Formula; Space group; System; Method; Remark; Result
BaCaGa4O8; No. 44; temperature: 300 K; ML-r2SCAN meta-GGA; -; lattice contribution to thermal conductivity in the isotopically pure limit 2.69 W m-1 K-1
MgGa2GeN4; I-42m; Li on Mg's site, in the growth that favours it most; ML-r²SCAN with HSE06 band edges; further charges may be stable; formation energy (EF = Eg/2) 1.47 eV
CaNiGe; Pnma; (101) surface; ML-RPBE; -; H adsorption energy (RPBE) -0.50 eV
CrGe on diamond(110); -; -; ML-r2SCAN meta-GGA; -; energy per unit interface area 3.88 J/m2